Properties predicted by machine learning for materials that may not exist (not simulated directly)

With ML-hybrid DFT (HSE06), we obtain for ScGeAs4S10 [Pmmn] an estimated electronic band gap Eg with SOC included of 0.29 eV.
With ML-DFT (r2SCAN), we obtain for La2ZrPd2Se2O4 [C2/m] an imaginary part of the dielectric function at 633 nm of 2.2.